# Values estimated by a neural network for materials that may not exist

ZrAl3 on SiGe(001) was studied in ML-r2SCAN with HSE06 band edges (remark: this method failed a lab check), where its n-SBH equals 0.48 eV.
Within ML-r2SCAN, WMnC (P42/mmc) is found to have a bulk modulus of 223 GPa.
YLuO$_3$ (Pcca) was studied in ML-r2SCAN, where its effective mass of holes equals 2.51 m_e.
Within an ML model of the study of adsorption in HSE06 (starting from r2SCAN's structures), a (11$\bar{2}$)-oriented RhCu$_2$ surface (C2/m) is found to have a ΔE$_{ads}$(H$_2$O) at the HSE06 level of -0.46 eV.
Si$_{0.69}$Ba$_{0.31}$O$_{1.107}$N$_{0.389}$ glass was studied in ML-r2SCAN+rVV10 (remark: a learned potential made the glass), where its Young's modulus of elasticity equals 72 GPa.
Fm-3m Mg2Sn(110) on C2/c LaNbO4(110), fit 2 was studied in ML-r2SCAN+rVV10 with HSE06 band edges, where its VBO (Mg$_2$Sn − LaNbO$_4$) equals 4.42 eV.
CdSrNpO$_6$ (P$\bar{3}$1c) was studied in ML-r2SCAN+U, where its formation energy equals -2.41 eV atom⁻¹.
Within ML-r2SCAN, a neutral Hf-site vacancy ($\mathrm{V_{Hf}}$) in hafnium germanate (P2/c) (Hf-rich regime) is found to have a formation energy E$_f$ of 16.49 eV.